A fitted model's guesses for possibly hypothetical materials (not calculations)

| formula | symmetry | method | ε_2 at 3 eV excluding the intraband (Drude) term |
|---|---|---|---|
| Pt2Ag8Au | C2/m, #12 | ML-r2SCAN meta-GGA | 7.60 |
| La3IrGa3Si2 | P-62m, #189 | ML-r2SCAN meta-GGA | 20.4 |
| Y2ZrAg | P4/mmm, #123 | ML-r2SCAN meta-GGA | 9.5 |
| NbAu5 | Cmmm | ML-r2SCAN meta-GGA | 14.3 |
| V6Ni2Ag | Immm, #71 | ML-r2SCAN meta-GGA | 21.8 |
| Ga6AgTe2Pd5S5 | P4mm, #99 | ML-r2SCAN+rVV10 | 9.4 |
| V12Co2As6Pd3N2 | Cmcm, #63 | ML-r2SCAN meta-GGA | 15.5 |
| PrNi2Ge2 | I4/mmm, #139 | ML-r2SCAN meta-GGA | 10.3 |
| Ba4Ca3Sc2AsPt | R3, #146 | ML-r2SCAN meta-GGA | 5.40 |
| BaPtZn2 | R-3m, #166 | ML-r2SCAN meta-GGA | 6.33 |
| CaCuAuIn | Amm2, #38 | ML-r2SCAN meta-GGA | 8.9 |
| Hf2RhAl3 | P63/mmc, #194 | ML-r2SCAN meta-GGA | 13.2 |
| Sc5Ni4Cu | P4/mmm, #123 | ML-r2SCAN meta-GGA | 10.4 |
| MgAl2Zn2CuPd2 | Cmcm | ML-r2SCAN meta-GGA | 12.5 |
| SrAg2InS4 | I-42m, #121 | ML-r2SCAN meta-GGA | 3.14 |
| SrAg2SbSe4 | I-42m | ML-r2SCAN+rVV10 | 7.19 |
| Y8SiAs3S3 | R-3m, #166 | ML-r2SCAN+rVV10 | 7.58 |
| La3Pd7 | C2/m | ML-r2SCAN meta-GGA | 16.7 |
| SrNi4In | F-43m | ML-r2SCAN meta-GGA | 8.5 |
| Co2BC | P1 | ML-r2SCAN meta-GGA | 14.3 |
| Zn2SnGa | Cmcm | ML-r2SCAN meta-GGA | 9.7 |
| ZrRuP2 | Pbcm, #57 | ML-r2SCAN+rVV10 | 15.3 |
| Al7Ga4Ge2Ir3 | R-3m | ML-r2SCAN meta-GGA | 16.8 |
| Cs6Al19GePt | I4/m, #87 | ML-r2SCAN meta-GGA | 17.0 |